Surrogate-model predictions

1. θ-Al2O3, C atom occupying an Al lattice site neighboring a Hf atom occupying an Al lattice site: ML-predicted HSE (remark: shallow levels aren't counted) (0/1-) charge transition level below the CBM 1.21 eV
2. monoclinic HfO2, Ca atom occupying a Hf lattice site neighboring vanadium in an interstitial position: ML-estimated HSE (remark: shallow levels aren't counted) (3+/1+) charge transition level below the CBM 5.27 eV
3. alpha-quartz SiO2, Mg atom occupying a Si lattice site neighboring Na in an interstitial position: ML-estimated HSE (remark: shallow levels aren't counted) (2+/1+) charge transition level below the CBM 7.5 eV
4. wurtzite GaN [P63mc], Ti atom occupying a Ga lattice site neighboring F in an interstitial position: estimated HSE (remark: shallow levels aren't counted) (2+/1+) charge transition level below the CBM 2.97 eV